Surrogate-model predictions for real and hypothetical materials.

Compound, Functional, Remark, n-type Schottky barrier [eV]
RhSn2 on an aluminum nitride (10-10) substrate, ML-r2SCAN with HSE06 band edges, this method failed a lab check, 2.9
Zr2Ag on a Ga2AsP(001) substrate, ML-r2SCAN with HSE06 band edges, this method failed a lab check, 0.9
Sc3RuC4 on a gallium phosphide (110) substrate, ML-r2SCAN with HSE06 band edges, this method failed a lab check, 1.0
Ba on ZnO(0001), ML-r2SCAN with HSE06 band edges, this method failed a lab check, -0.7
Ti2Ga on an InAlAs2(110) substrate, ML-r2SCAN with HSE06 band edges, this method failed a lab check, 0.4
Hf5Ge3 on a gallium nitride (10-10) substrate, ML-r2SCAN with HSE06 band edges, this method failed a lab check, 0.7
dimolybdenum boride on a silicon(100) substrate, ML-r2SCAN with HSE06 band edges, this method failed a lab check, 0.5
hafnium trialuminide on a c-BN(110) substrate, ML-r2SCAN with HSE06 band edges, this method failed a lab check, 2.7